A fitted model's guesses for known or invented materials (not simulated directly)

Calculations on Sc₂S₃ [#12] with ML-r²SCAN+rVV10 and r²SCAN yield a hole polaron mass of 0.9 m_e.
With ML-DFT-r2SCAN, we obtain for CsCuSe₂ [#14] a hole polaron mass of 2.9 m_e.
Calculations on K₂CdAs(SH)S₃ [#2] with ML-r²SCAN+rVV10 and r²SCAN yield a hole polaron mass of 5 m_e.
With ML-DFT-r2SCAN, we obtain for BiCdSe₂Br [#12] a hole polaron mass of 1.5 m_e.
Calculations on FrRaHgSb [#216] with ML-DFT-r2SCAN yield a hole polaron mass of 0.8 m_e.
Calculations on Ni₂AlO₂N [#36] with ML-DFT-r2SCAN yield a hole polaron mass of 4 m_e.
With ML-r²SCAN+rVV10 and r²SCAN, we obtain for Ag₂Sc₂Te₃Se [#5] a hole polaron mass of 0.4 m_e.
With ML-DFT-r2SCAN, we obtain for Ag₂SiP₂ [#122] a hole polaron mass of 0.23 m_e.
Calculations on Sr₃As₃N₇ [#13] with ML-DFT-r2SCAN yield a hole polaron mass of 6 m_e.
With ML-DFT-r2SCAN, we obtain for ThSeS [#2] a hole polaron mass of 0.7 m_e.
With ML-DFT-r2SCAN, we obtain for Tb2O2S [P-3m1] a hole polaron mass of 2.0 m_e.
With ML-DFT-r2SCAN, we obtain for MgTiO₃ [#62] a hole polaron mass of 4 m_e.